Rough figures, taken from calculations and perturbed at random

{"compound": "wurtzite GaN", "system": "defect pair of a hydrogen interstitial and scandium substituting for gallium", "method": "approximate HSE06 hybrid DFT", "complex binding energy ((Sc_Ga-H_i)^-1 formed from Sc_Ga^0 + H_i^-1, energy cost of separating the pair) [eV]": 0.23}